Estimates for ideal, clean interfaces

- film of NiGe(101) (Pnma) on ScSi(010) (Cmcm): ML-r2SCAN+rVV10 separation work 2.8 J m-2